Co13O16 (R-3m), O migration by the vacancy mechanism, charge: 2, path: the easiest
functional: ML-HSE06 on a learned potential's paths
activation barrier for hopping: 1.71 eV

Ru(0001)/calcium hexaboride-type YB6(111) interface
functional: ML-r2SCAN+rVV10
remark: this method failed a lab check
reversible work per unit area to separate the interface into two free surfaces: 3.36 J/m^2

interface of In0.5Ga0.5As0.9375Sb0.0625 with InP0.75As0.25 grown on GaSb(001)
functional: ML-HSE06 with spin–orbit coupling
remark: this method failed a lab check
conduction band offset of InAs0.25P0.75 with respect to In0.5Ga0.5As0.9375Sb0.0625: 0.28 eV

Pd(001) on ThO2(111) (fluorite structure)
functional: ML-r2SCAN+rVV10 with HSE06 band edges
electron barrier height: 3.06 eV

Cu4PdTb (0001) surface (P-6m2)
functional: ML-DFT (r2SCAN)
work function φ: 4.09 eV

Ca3(PO4)2 (R-3m), F on O's site
functional: ML-hybrid DFT (HSE06)
remark: further charges may be stable
(+/0) charge transition level above the VBM: 5.11 eV

glassy Si-Mg-O-N (cation ratio Si:Mg = 89:11, N/(N+O) = 0.14)
functional: ML-DFT (r2SCAN)
remark: a learned potential made the glass
per-atom formation energy: -2.60 eV/atom

R-3m RbTbSe2(10-11) contacted by Cmcm YGe(001)
functional: ML-r2SCAN+rVV10 with HSE06 band edges
remark: this method failed a lab check; 4f levels left out
electron barrier height: 0.29 eV

AlCuLi2O4 (P2/m)
functional: ML-DFT (r2SCAN)
remark: without LO-TO splitting
ω_max(Γ): 673 1/cm

Zr3Al4C6 (R-3m), neutral Al vacancy, Al-rich
functional: ML-DFT (r2SCAN)
E_form: 3.60 eV

amorphous As16Sb17Ga12S55
functional: ML-r2SCAN+D3
remark: a learned potential made the glass
per-atom formation energy: -0.28 eV/atom

InCr2VNa2Fr2F20 (R3m)
functional: ML-r2SCAN+U
mh*: 29.0 m_0

CdV2Ge2S8 (P-1)
functional: ML-DFT (r2SCAN)
estimated band gap Eg: 0.68 eV

MgHfW3O12 (P213), (100) surface
functional: an ML model of the study of adsorption in HSE06+D4 (starting from r2SCAN's structures)
OH adsorption energy (HSE06+D4): 1.32 eV

CaY2Al2Si3Mo8 (P6_3/mmc), neutral V_{Mo}, Mo-rich
functional: ML-DFT (r2SCAN)
E_form: 1.88 eV

AlMn3P (101) surface (I4/mcm)
functional: ML-DFT (r2SCAN)
surface energy σ: 1.47 J/m^2